Output of a DFT surrogate (not first-principles results).

[ML-r2SCAN meta-GGA] Ag4P2Pd15 (space group Pmn2_1, no. 31): average elastic wave velocity vm = 2.15 km s⁻¹
[ML-r2SCAN shifted to the HSE06 gap] CuMgAs2O7 (space group P-1, no. 2): Abbe's number = 40.5
[ML-r2SCAN meta-GGA] Ge2Si2OS7 (space group I4_1/a, no. 88): vibrational contribution to the free energy at 100 K = 52.0 meV per atom
[ML-r2SCAN+U] barium manganese tungsten oxide Ba2MnWO6 (space group I4/mmm, no. 139): vibrational contribution to the free energy at 100 K = 51.7 meV per atom
[ML-r2SCAN meta-GGA] barium hafnium titanium oxide Ba4HfTi3O12 (space group R3m, no. 160): mean atomic volume = 13.6 Å^3/atom
[ML-r2SCAN meta-GGA] Li2Pu2B2Se2S5 (space group Cc, no. 9): estimated band gap with SOC = 0.52 eV
[ML-r2SCAN meta-GGA] ScPdPt2 (space group P4/mmm): imaginary part of the dielectric constant due to interband transitions at 1.25 eV = 17.1
[ML-r2SCAN meta-GGA] Y2TeO6 (space group P321): estimated derivative of the smallest direct gap with respect to ln V = -5.23 eV
[ML-r2SCAN meta-GGA] TiNi3Al (space group C2/c): density of states at the Fermi level = 0.577 per eV per atom
[ML-r2SCAN meta-GGA] Y-Ni-Pt-Ga compound Y2NiPt3Ga4 (space group P-4m2, no. 115): −ε′/ε″ (633 nm) = 0.54
[ML-r2SCAN+rVV10 and r2SCAN] Cs9BSBr6O6 (space group P2_1/c, no. 14): average LO phonon energy = 18.6 meV
[ML-r2SCAN+rVV10] cesium potassium samarium telluride CsK2Sm15Te24 (space group C222_1, no. 20): effective hole mass for density of states calculations = 1.16 mₑ